Surrogate-model predictions

1. monoclinic HfO2, nearest-neighbour configuration of substitutional In on the Hf site and Te substituting for O: estimated HSE06 (remark: shallow levels aren't counted) transition level above valence band (+7/+5) 0.46 eV
2. 4H-SiC, As on the C sublattice immediately neighbouring Ga substituting for Si: surrogate HSE06 complex binding energy for total charge +1 0.34 eV
3. GaN (P63mc), Sr migration by the interstitial mechanism, wurtzite, charge +2: ML-r2SCAN kinetic barrier to long-range diffusion 1.14 eV